Estimated by a model fitted to DFT

With ML-r2SCAN+rVV10, we obtain for the cubic TiC(100)/orthorhombic Cu₃Ge(001) interface a work of separation of 2.11 J/m².
Calculations on P-6m2 MoP(10-10) on R-3m PdCoO2(0001) with ML-r2SCAN+rVV10 yield a work of separation of 4.82 J/m².
With ML-r2SCAN+rVV10, we obtain for the cubic C(111)/rhombohedral MgB₉N(0001) interface a work of separation of 4.96 J/m².
With ML-r2SCAN+rVV10, we obtain for the hexagonal MgB₂(0001)/hexagonal YCu₅(10-10) interface a work of separation of 3.99 J/m².